Estimated by a model fitted to DFT

formula  symmetry  case  theory  remark  result
alpha-quartz silicon dioxide  -  (Li_Si–F_i) defect complex  ML-predicted HSE06 hybrid DFT  shallow levels aren't counted  charge-state transition level (2-/1-) referenced to the VBM 3.22 eV
α-Al2O3  R-3c  Sn on Al's site next to Zn on Al's site  ML-estimated HSE06 hybrid DFT  shallow levels aren't counted  charge-state transition level (0/1+) referenced to the VBM 0.5 eV
alpha-beryllia  -  (F_O–S_O) defect complex  estimated HSE06 hybrid DFT  shallow levels aren't counted  charge-state transition level (1-/1+) referenced to the VBM 7.49 eV
monoclinic hafnium dioxide  #14  (Nb_Hf–W_Hf) defect complex  ML-estimated HSE06 hybrid DFT  shallow levels aren't counted  charge-state transition level (1+/2+) referenced to the VBM 3.3 eV
zinc-blende gallium(III) arsenide  #216  (Be_i–Li_i) defect complex  ML-HSE06 hybrid DFT  -  pairing energy for Be_i[2+] + Li_i[1+] -> (Be_i-Li_i)[3+] (positive if bound) -0.57 eV
zinc-blende ZnS  -  interstitial Pd (Pd_i) diffusion, 2+ charge state  ML-estimated r2SCAN meta-GGA  -  migration barrier 0.76 eV
zircon-type ZrSiO4  -  interstitial Te (Te_i) diffusion, neutral charge state  ML-predicted r2SCAN meta-GGA  -  migration barrier 0.31 eV
diamond-cubic Ge  Fd-3m  Ga on Ge's site next to interstitial K  estimated HSE06 hybrid DFT  -  pairing energy for Fermi energy at the conduction band edge (positive if bound) 0.42 eV
2H-tungsten diselenide  -  (Ga_W–H_i) defect complex  ML-estimated HSE06 hybrid DFT  shallow levels aren't counted  charge-state transition level (1-/0) under the CBM 1.24 eV
wurtzite zinc(II) oxide  -  interstitial Al (Al_i) diffusion, 1+ charge state  ML-HSE06 hybrid DFT  -  migration barrier 1.13 eV
fluorite-type calcium fluoride  -  interstitial Br (Br_i) diffusion, 1- charge state  estimated HSE06 hybrid DFT  -  migration barrier 0.72 eV
4H-SiC  P63mc  Hf on C's site next to S on C's site  surrogate HSE06 hybrid DFT  -  pairing energy for Fermi energy at the conduction band edge (positive if bound) 0.4 eV
hexagonal boron nitride  -  defect pair of a copper-on-boron substitution and a hafnium-on-boron substitution  estimated HSE06 hybrid DFT  -  pairing energy for Cu_B[2-] + Hf_B[0] -> (Cu_B-Hf_B)[2-] (positive if bound) 0.96 eV
bixbyite indium sesquioxide  #206  (C_In–Ga_In) defect complex  ML-HSE06 hybrid DFT  -  pairing energy for neutral defects (positive if bound) 0.33 eV
zinc-blende aluminum arsenide  -  interstitial La (La_i) diffusion, 3+ charge state  surrogate r2SCAN meta-GGA  -  migration barrier 1.51 eV
wurtzite gallium(III) nitride  #186  (Cu_Ga–V_Ga) defect complex  ML-predicted HSE06 hybrid DFT  shallow levels aren't counted  charge-state transition level (0/1+) referenced to the VBM 0.77 eV
β-silicon nitride  -  vacancy-assisted diffusion of substitutional Ga on N sites, 1+ charge state  ML-estimated r2SCAN meta-GGA  -  migration barrier 4.35 eV
HfZrO4 (HZO)  #7  (P_Hf–Mn_i) defect complex, an ordered alloy  ML-estimated HSE06 hybrid DFT  -  pairing energy for P_Hf[1-] + Mn_i[0] -> (P_Hf-Mn_i)[1-] (positive if bound) 1.54 eV
La2O3  P-3m1  Ag migration by the interstitial mechanism, hexagonal, charge +2  ML-HSE06 hybrid DFT  -  migration barrier 0.99 eV
β-gallia  -  (Mo_Ga–Y_Ga) defect complex  surrogate HSE06 hybrid DFT  shallow levels aren't counted  charge-state transition level (1+/2+) referenced to the VBM 2.03 eV
tetragonal zirconium oxide  -  vacancy-assisted diffusion of substitutional Zn on Zr sites, 6- charge state  ML-predicted r2SCAN meta-GGA  -  migration barrier 2.56 eV
wurtzite AlN  P63mc  Hf on Al's site next to Ta on Al's site  ML-estimated HSE06 hybrid DFT  -  pairing energy for Hf_Al[1+] + Ta_Al[0] -> (Hf_Al-Ta_Al)[1+] (positive if bound) 0.71 eV
CuAu-I ordered InGaAs2  P-4m2  Ca on Ga's site next to Ca on Ga's site, an ordered alloy  ML-HSE06 hybrid DFT  -  pairing energy for Ca_Ga[1-] + Ca_Ga[1-] -> (Ca_Ga-Ca_Ga)[2-] (positive if bound) -0.43 eV
antiferrodistortive strontium titanium oxide  -  (Ag_Sr–Mo_Sr) defect complex  surrogate HSE06 hybrid DFT  shallow levels aren't counted  charge-state transition level (4+/5+) under the CBM 3.07 eV
rhombohedral perovskite lanthanum aluminum oxide  -  (Sb_La–W_La) defect complex  ML-estimated HSE06 hybrid DFT  -  pairing energy for Sb_La[2-] + W_La[1-] -> (Sb_La-W_La)[3-] (positive if bound) 0.91 eV
2H-WS2  P63/mmc  Be on W's site next to Cd on W's site  ML-HSE06 hybrid DFT  -  pairing energy for Be_W[0] + Cd_W[0] -> (Be_W-Cd_W)[0] (positive if bound) 1.21 eV
bixbyite yttrium(III) oxide  -  (Be_Y–Sc_Y) defect complex  estimated HSE06 hybrid DFT  -  pairing energy for Fermi energy at mid-gap (positive if bound) 0.17 eV
zinc-blende boron arsenide  -  interstitial Pt (Pt_i) diffusion, 2+ charge state  estimated r2SCAN meta-GGA  -  migration barrier 1.78 eV
orthorhombic disilicon dinitride oxide  -  interstitial Cd (Cd_i) diffusion, neutral charge state  estimated HSE06 hybrid DFT  -  migration barrier 0.55 eV
zinc-blende gallium antimonide  -  (La_Ga–Li_i) defect complex  surrogate HSE06 hybrid DFT  -  pairing energy for La_Ga[0] + Li_i[1+] -> (La_Ga-Li_i)[1+] (positive if bound) 0.15 eV
zinc-blende ZnTe  -  interstitial Ga (Ga_i) diffusion, 1- charge state  surrogate r2SCAN meta-GGA  -  migration barrier 0.93 eV
zinc-blende SiGe  F-43m  B on Ge's site next to interstitial Cr, an ordered alloy  ML-predicted HSE06 hybrid DFT  -  pairing energy for B_Ge[1-] + Cr_i[1+] -> (B_Ge-Cr_i)[0] (positive if bound) 0.51 eV